Estimated by a model fitted to DFT

Within ML-estimated r2SCAN+rVV10, Im-3m V(110) on R3m CsGeI3(11-20) (remark: this method failed a lab check: work of separation) is found to have an interfacial work of separation of 1.72 J/m². Within ML-estimated r2SCAN+rVV10, Al(111) on W-terminated WC(0001) (remark: this method has passed no lab check, and failed one on pairs that react) is found to have an interfacial work of separation of 4.39 J/m². Within ML-estimated r2SCAN+rVV10, P63/mmc GaS(0001) on I41/amd TbAsO4(100) is found to have an interfacial work of separation of 0.35 J/m². a film of rutile IrO2(100) on half-Heusler HoNiSb(110) was studied in ML-estimated r2SCAN+rVV10 (remark: this method failed a lab check: work of separation), where its interfacial work of separation equals 3.43 J/m². a film of TiSi2(021) [Cmcm] on fcc Rh(110) was studied in ML-estimated r2SCAN+rVV10, where its interfacial work of separation equals 5.38 J/m². Within ML-estimated r2SCAN+rVV10, Fm-3m Co2MnGa(100) on Fm-3m LiF(100) (remark: this method failed a lab check: work of separation) is found to have an interfacial work of separation of 0.71 J/m². Within ML-estimated r2SCAN+rVV10, a film of antiperovskite Ti3AlN(100) on cubic Ag3PO4(100) (remark: this method failed a lab check: work of separation) is found to have an interfacial work of separation of 3.1 J/m². Pnma ZrPtGe(100) on Cmcm TiSi2(010) was studied in ML-estimated r2SCAN+rVV10, where its interfacial work of separation equals 3.55 J/m². Within ML-estimated r2SCAN+rVV10, Fm-3m TbTe(100) on Pnma PbCl2(001) (remark: this method failed a lab check: work of separation) is found to have an interfacial work of separation of 0.67 J/m². Pt(111) on KBr(001) was studied in ML-estimated r2SCAN+rVV10 (remark: this method failed a lab check: a work of adhesion's change between two substrates), where its interfacial work of separation equals 0.61 J/m². a film of cubic RuAl(100) on cubic Ag2O(100) was studied in ML-estimated r2SCAN+rVV10 (remark: this method failed a lab check: work of separation), where its interfacial work of separation equals 3.97 J/m². a film of marcasite-type CuSe2(001) on tetragonal Co2B(101) was studied in ML-estimated r2SCAN+rVV10, where its interfacial work of separation equals 2.49 J/m². Within ML-estimated r2SCAN+rVV10, Fd-3m Bi2Ru2O7(100) on Pm-3m Cu3Au(100) is found to have an interfacial work of separation of 1.85 J/m². a film of hexagonal WN(10-10) on hexagonal Dy(0001) was studied in ML-estimated r2SCAN+rVV10, where its interfacial work of separation equals 3.51 J/m². Within ML-estimated r2SCAN+rVV10, a film of trigonal MgBr2(0001) on rock-salt KI(110) is found to have an interfacial work of separation of 0.15 J/m². Within ML-estimated r2SCAN+rVV10, a film of orthorhombic Cu3Sn(100) on trigonal Ta2C(0001) is found to have an interfacial work of separation of 3.77 J/m². Within ML-estimated r2SCAN+rVV10, a film of tetragonal Zr2Ni(110) on hexagonal BaAgP(0001) (remark: this method failed a lab check: work of separation) is found to have an interfacial work of separation of 1.4 J/m². Within ML-estimated r2SCAN+rVV10, a film of C15 ScNi2(111) on thortveitite-type In2Si2O7(010) (remark: this method failed a lab check: work of separation) is found to have an interfacial work of separation of 3.26 J/m². Within ML-estimated r2SCAN+rVV10, a film of tetragonal ZnCN2(110) on trigonal MgO2H2(0001) is found to have an interfacial work of separation of 0.42 J/m². Within ML-estimated r2SCAN+rVV10, Cmcm Pd3Te2(021) on R-3m PtCoO2(0001) is found to have an interfacial work of separation of 3.75 J/m². Within ML-estimated r2SCAN+rVV10, a film of rhombohedral LaCuO3(01-12) on cubic LaZn(100) is found to have an interfacial work of separation of 7.9 J/m². Within ML-estimated r2SCAN+rVV10, Fm-3m HgF2(111) on I4/mmm Ca4Bi2O(001) is found to have an interfacial work of separation of 2.33 J/m². Within ML-estimated r2SCAN+rVV10, a film of bcc Nb(110) on monoclinic Ga2S3(010) (remark: this method failed a lab check: work of separation) is found to have an interfacial work of separation of 2.15 J/m². P-3m1 Er2O2Se(01-11) on R-3c InF3(01-12) was studied in ML-estimated r2SCAN+rVV10, where its interfacial work of separation equals 1.2 J/m². a film of cubic Ti2C(100) on cubic NaBr(100) was studied in ML-estimated r2SCAN+rVV10 (remark: this method failed a lab check: work of separation), where its interfacial work of separation equals 0.52 J/m². I4/mmm NbPd3(001) on P-43m Cu3TaSe4(100) was studied in ML-estimated r2SCAN+rVV10 (remark: this method failed a lab check: work of separation), where its interfacial work of separation equals 1.85 J/m². R-3m Cs2O(0001) on Pnma TlAgTe(001) was studied in ML-estimated r2SCAN+rVV10, where its interfacial work of separation equals 0.3 J/m². a film of cubic FeCo(110) on perovskite YScO3(100) was studied in ML-estimated r2SCAN+rVV10 (remark: this method failed a lab check: work of separation), where its interfacial work of separation equals 1.61 J/m². a film of cubic ZnSe(100) on cubic Cu3NbSe4(100) was studied in ML-estimated r2SCAN+rVV10, where its interfacial work of separation equals 0.9 J/m². Pm-3m NdZn(111) on F-43m TiPtSn(100) was studied in ML-estimated r2SCAN+rVV10 (remark: this method failed a lab check: work of separation), where its interfacial work of separation equals 2.66 J/m². Within ML-estimated r2SCAN+rVV10, Im-3m V(110) on Pbcn AlTaO4(010) (remark: this method failed a lab check: work of separation) is found to have an interfacial work of separation of 2.35 J/m². Within ML-estimated r2SCAN+rVV10, Mo(110) on Al2O3(11−20) (corundum structure) (remark: this method failed a lab check: a work of adhesion's change between two substrates) is found to have an interfacial work of separation of 2.11 J/m².